Estimates, from a fitted model

Short answer: ML-estimated rigidity modulus of monoclinic RbYbP2S7 (space group P21/c) is 10.9 GPa.

LiZnF3    ML-estimated shear modulus    40 GPa